Machine-learning estimates, not calculations

When hafnium(10-10) on calcium oxide (100) is calculated with estimated r2SCAN+rVV10 (remark: this method failed a lab check: work of separation), the work of separation is 1.44 J/m². When manganese phosphorus trisulfide (001) on lead selenide (100) is calculated with estimated r2SCAN+rVV10, the work of separation is 0.3 J/m². When aluminum(110) on Mg<sub>3</sub>Nb<sub>6</sub>O<sub>11</sub>(10-10) is calculated with estimated r2SCAN+rVV10 (remark: this method failed a lab check: work of separation), the work of separation is 1.86 J/m². We ran estimated r2SCAN+rVV10 on Fm-3m CoSi2(111) on P63/mmc Pm(0001) and found that its work of separation is 4 J/m². When Mo(110) on ThO2(111) (fluorite structure) is calculated with estimated r2SCAN+rVV10 (remark: this method failed a lab check: a work of adhesion's change between two substrates), the work of separation is 1.48 J/m². When V<sub>3</sub>Sb(100) on scandium tantalate (110) is calculated with estimated r2SCAN+rVV10 (remark: this method failed a lab check: work of separation), the work of separation is 1.95 J/m². When the rhodium(111)/tin monoxide (001) interface is calculated with estimated r2SCAN+rVV10 (remark: this method failed a lab check: a work of adhesion's change between two substrates), the work of separation is 2.07 J/m². We ran estimated r2SCAN+rVV10 on Pd<sub>7</sub>Se<sub>2</sub>(001) on aluminum phosphide (100) (remark: this method failed a lab check: work of separation) and found that its work of separation is 3.12 J/m². When cobalt disilicide (110) on mercury polonide (110) is calculated with estimated r2SCAN+rVV10, the work of separation is 1.64 J/m². When Fm-3m CoSi2(110) on Pnma LaRhO3(100) is calculated with estimated r2SCAN+rVV10 (remark: this method failed a lab check: work of separation), the work of separation is 3.78 J/m². When the rhodium(001)/zinc blende-structured boron nitride (110) interface is calculated with estimated r2SCAN+rVV10 (remark: this method failed its lab check), the work of separation is 2.5 J/m². We ran estimated r2SCAN+rVV10 on yttrium sesquicarbide (100) on neodymium monoselenide (100) and found that its work of separation is 1.3 J/m².